Neural-network predictions

| compound | space group | functional | remark | result |
|---|---|---|---|---|
| β-Al0.25In0.25Ga1.5O3/β-AlIn0.25Ga0.75O3 interface grown on β-Al1.25In0.25Ga0.5O3(−201) | - | an ML model of a dielectric-dependent hybrid with spin–orbit coupling | this method failed a lab check | Ec(β-AlIn0.25Ga0.75O3) - Ec(β-Al0.25In0.25Ga1.5O3) 0.53 eV |
| PbSi2O5 | P21/c | ML-HSE06 hybrid DFT | - | predicted VBM–CBM gap 5.13 eV |